scandium zirconium nitride (Sc5Zr2N8) (Immm), neutral missing nitrogen atom, nitrogen-rich environment
functional: ML-r2SCAN+rVV10
formation enthalpy: -0.31 eV

Yb2(SeO4)3 (Pnna)
functional: ML-r²SCAN
electronic dielectric constant: 3.03

tantalum aluminum boride (Ta8Al5B8) (Pmma), (201) surface plane
functional: an ML model of the study of adsorption in HSE06+D4 (starting from r2SCAN's structures)
energy of adsorption of H2O from the D4-corrected HSE06 hybrid functional: -1.05 eV

YS on c-BN(001)
functional: ML-r²SCAN
interfacial energy σ: 3.20 J m-2

thulium rhodium germanide (TmRh4Ge2) (C2/m), (100) surface plane
functional: ML-r²SCAN
E_vac − EF: 3.70 eV

Ru(0001) on CaWO4(001) (scheelite structure)
functional: ML-r2SCAN+rVV10 with HSE06 band edges
φBn: 1.46 eV

I4/mcm Ta2B(001) on C2/c LaPS4(110), fit 3
functional: ML-r2SCAN+rVV10
remark: this method failed a lab check
work of separation (WoS): 2.51 J m-2

a-Te15.4Bi8.8Zr9.1Ga1.8O64.9
functional: ML-r2SCAN+rVV10
remark: a learned potential made the glass
E-modulus: 54 GPa

Rb2Th2Sn4Te12Pb3 (C2/m)
functional: ML-r2SCAN+rVV10
hole effective mass: 0.54 mₑ

AgAsN2 (I-42d), native nitrogen interstitial
functional: ML-HSE06
remark: further charges may be stable
(0/+) charge transition level above the VBM: 1.08 eV

Pt(111) on top of ZrC(110)
functional: ML-r2SCAN+rVV10
remark: this method failed a lab check
interfacial cleavage energy: 4.75 J m-2

intermetallic YPtAuZn (F-43m), gold interstitial migration, path: the easiest
functional: ML-r2SCAN on a learned potential's paths
Em: 0.13 eV

Ta2AlC–Si(110) interface, with segregated Sr
functional: ML-r²SCAN
interfacial energy σ: 0.43 J m-2

Ti3AlC2 on Cd2SeTe(110)
functional: ML-r²SCAN
interfacial energy σ: -0.95 J m-2

Bi2Te3 in bilayer form
functional: ML-r2SCAN+rVV10
remark: this method failed a lab check
reversible work of separation per unit interface area: 0.301 J m-2

Zr3Ir–H-terminated diamond(110) interface
functional: ML-r²SCAN
interfacial energy σ: 0.78 J m-2

P3121 Se(10-10) on P-3m1 AgScSe2(10-10)
functional: ML-r2SCAN+rVV10 with HSE06 band edges
valence band offset (Se relative to AgScSe2): -0.23 eV

zinc strontium sulfide (ZnSrS2) (P6_3/mmc)
functional: ML-r2SCAN+rVV10
hole effective mass: 0.98 mₑ

Mo3Hf5Y2Li3N13 (R3m)
functional: ML-PBEsol
E_f: -1.39 eV atom⁻¹

zirconium titanium vanadium oxide (ZrTiVO6) (P2/c)
functional: ML-HSE06
electronic dielectric constant: 5.59

crystalline Ta3HfC4/HfO2
functional: ML-r²SCAN
remark: a learned potential made the glass
work of separation W_sep without relaxation: 2.02 J m-2

interface of NaSb0.75Ta0.25O3 with BaSnO3, (001) orientation, at the in-plane lattice constant of SrTiO3
functional: an ML model of a dielectric-dependent hybrid + SOC
remark: this method failed a lab check
valence band offset (NaTa0.25Sb0.75O3 relative to BaSnO3): -0.17 eV

amorphous Zr65Hf14Al14Si7 oxynitride with 29% N
functional: ML-r²SCAN
remark: a learned potential made the glass
εs: 22.8

Aea2 Si2CN4(100) on P21/m PbTi3O7(001)
functional: ML-r2SCAN+rVV10 with HSE06 band edges
valence band offset (Si2CN4 relative to PbTi3O7): 0.19 eV